Machine-learning estimates, not calculations

formula & theory & remark & interface separation energy [J m⁻²] \\
\hline
orthorhombic Hf$_{3}$AlN(021) on a cubic Ag(110) substrate & surrogate r²SCAN+rVV10 & - & 2.7 \\
P-6m2 MoP(0001) on P3121 AlAsO4(0001) & surrogate r²SCAN+rVV10 & this method failed a lab check: work of separation & 2.7 \\
rhombohedral PtTe(0001) on a tetragonal SnO$_{2}$(110) substrate & surrogate r²SCAN+rVV10 & this method failed a lab check: work of separation & 0.5 \\
Cmcm NiB(111) on Pnma SrNbO3(010) & surrogate r²SCAN+rVV10 & - & 2 \\
W(110) [Im$\bar{3}$m] on a tetragonal TaTe$_{4}$(100) substrate & surrogate r²SCAN+rVV10 & - & 1.8 \\
cubic Co$_{2}$MnSi(111) on a monoclinic TaSb$_{2}$(001) substrate & surrogate r²SCAN+rVV10 & - & 4 \\
trigonal PtSe$_{2}$(0001) on a rhombohedral ZnSnO$_{3}$(11$\bar{2}$0) substrate & surrogate r²SCAN+rVV10 & this method failed a lab check: work of separation & 0.3 \\
R-3c Ni3C(11-23) on P63/mmc ScTe(10-11) & surrogate r²SCAN+rVV10 & - & 2.9 \\